Properties predicted by machine learning for possibly hypothetical materials (not first-principles results):

Calculations on YLuTl2 (space group No. 123) with ML-r2SCAN yield a formation energy of -0.4 eV per atom.

Calculations on Li5Mo (space group No. 62) with ML-r2SCAN yield a formation energy of 0.2 eV per atom.

Calculations on Sb2TeS2 (space group R3m) with ML-HSE06+D3 yield a formation energy of -0.2 eV per atom.

With ML-r2SCAN, we obtain for Mo3Gd8Ru (space group No. 174) a formation energy of 0.0 eV per atom.

With ML-r2SCANh, we obtain for RbLaIn2SiS7 (space group No. 8) a formation energy of -1.3 eV per atom.

Calculations on HgCl2 (space group No. 164) with ML-HSE06+D3 yield a formation energy of -0.7 eV per atom.

Calculations on YPdPt4 (space group No. 216) with ML-r2SCAN yield a formation energy of -0.8 eV per atom.

Calculations on Y3CrAl3Ge2 (space group P-62m) with ML-r2SCAN yield a formation energy of -0.7 eV per atom.